Machine-learned estimates follow: all values approximate what the named method would give, and none is a calculation or measurement. Some random noise has been added.

For a system consisting of substitutional Sb at the amorphous Al0.9Mg0.1O1.45/SiGe(001) interface (remark: an idealized interface; a learned potential made the glass), the estimated r2SCAN segregation energy (best interface site versus semiconductor bulk, negative values favour pile-up) is about -0.7 eV.
If estimated r2SCAN is used for the Mo3Si/Si(111) heterointerface hosting Be on the Si sublattice (remark: an idealized interface), the resulting energy of segregation (dopant at the optimal interface site minus dopant in the semiconductor) is -2.18 eV.
With the estimated r2SCAN functional, the dopant segregation energy (positive if the dopant prefers the semiconductor interior to every interface site) for substitutional Te in the interfacial region of amorphous PrYO3/Ge(001) (remark: an idealized interface; a learned potential made the glass) works out to -3.5 eV.
For reference, the estimated r2SCAN segregation energy for a single Na interstitial at the plane of contact between W and Ge(111) (remark: an idealized interface) is about -1.0 eV.
Estimated dopant segregation energy for the CoSi2 (fluorite type)/Ge(110) heterointerface hosting interstitial Ni (remark: an idealized interface) (estimated r2SCAN): -1.43 eV.
At the estimated r2SCAN level, the best-site segregation energy (interface minus semiconductor interior) for an interface between PdSi and Ge(001) containing the Ag_i defect (remark: an idealized interface) is -2.4 eV.
Applied to an interface between Gd5Si3 (relaxed from COD 1533596) and Si(111) containing B substituting for Si (remark: an idealized interface), estimated r2SCAN gives the solute segregation energy (energy with the dopant at its preferred interface site less that with it in the semiconductor) as -0.8 eV.
Note that the estimated r2SCAN bulk-to-interface segregation energy for S at an interstitial site at the interface that Si(111) forms with Lu3Si5 (remark: an idealized interface) is -2.6 eV.
Estimated r2SCAN segregation energy (minimum dopant energy over interface sites minus its energy within the semiconductor) for S on a host lattice site located at the Si(001)/amorphous Y0.8Al0.2O1.5 boundary (remark: an idealized interface; a learned potential made the glass): -1.2 eV.
What does estimated r2SCAN give for the best-site segregation energy of an interface between HfSi and SiGe(110) containing P on a host lattice site (remark: an idealized interface)? -1.05 eV.
Estimated r2SCAN predicts the segregation energy (dopant energy at the best interface site minus that inside the semiconductor) for the Al_Si substitutional defect at the plane of contact between ScNi2Ga and Si(110) (remark: an idealized interface) to be -1.7 eV.
Based on estimated r2SCAN, the interface segregation energy for a single Sn atom replacing Si placed at the TiAl2-on-Si(110) interface (remark: an idealized interface) is estimated at -0.1 eV.
The estimated r2SCAN segregation energy (dopant energy at the best interface site minus that inside the semiconductor) for a single S atom replacing Si at an interface site in the BaGe (relaxed from COD 2311050)/Si(001) stack (remark: an idealized interface) is -2.67 eV.
If estimated r2SCAN is used for an extra Ti atom between lattice sites at the buried interface of WSi2 (MoSi2 type)-covered Ge(001) (remark: an idealized interface), the resulting dopant segregation energy (best interface site relative to the semiconductor interior, negative if the interface is preferred) is -3.1 eV.
The solute segregation energy (energy with the dopant at its preferred interface site less that with it in the semiconductor) that estimated r2SCAN assigns to an interstitial B atom at the Ge(110) face beneath a layer of Gd3Si5 (remark: an idealized interface) is -3.70 eV.
The estimated r2SCAN prediction for the segregation energy (negative when the best interface site is more stable than a site inside the semiconductor) of an interface between Rh2Sb and Si(001) containing interstitial Fe (remark: an idealized interface) is about -2.0 eV.
Going by estimated r2SCAN, the minimum segregation energy (interface minus semiconductor interior, at the most favourable site) for the Sc_i defect at the plane of contact between K and Si(001) (remark: an idealized interface) should be about -1.08 eV.
With the estimated r2SCAN functional, the bulk-to-interface segregation energy for a single Cu interstitial at the boundary between Si(110) and a film of NiGe (remark: an idealized interface) works out to -1.53 eV.
